Cs2 Pd3 in #36 was studied in ML-r2SCAN+rVV10, where its bulk elastic modulus equals 28.5 GPa.